| Compound | Symmetry | Case | Functional | Remark | Result |
|---|---|---|---|---|---|
| Ta(110) bonded to Sc2O3(110) | - | - | ML-r²SCAN+rVV10 with HSE06 band edges | - | Schottky barrier height for electrons 1.51 eV |
| Ir12Zn | R-3 | - | ML-DFT (r2SCAN) | - | incompressibility 344 GPa |
| P63mc AlN(11-20) on Fd-3m Si(110), fit 3 | - | - | ML-r²SCAN+rVV10 | this method failed a lab check | work of separation per unit area 2.17 J/m² |
| (2 0 1) Ge2InY2 surface | P4/mbm | - | ML-RPBE | - | E_ad of C using RPBE 2.99 eV |
| amorphous 40.6La2O3·34P2O5·14.2Y2O3·11.3SiO2 | - | - | ML-r²SCAN+rVV10 | a learned potential made the glass | E_form -3.35 eV atom⁻¹ |
| (1 1 -1) lithium alanate surface | P2_1/c | from the bulk band edges | ML-DFT (r2SCAN) | - | ionisation energy 6.89 eV |
| O5SiSrTi | C2/c | H_i | ML-hybrid DFT (HSE06) | further charges may be stable | (+/0) thermodynamic transition level above the valence band edge 3.89 eV |
| RbF·2H2O | Pmc2_1 | - | ML-r²SCAN+rVV10 | - | hole effective mass 10.3 mₑ |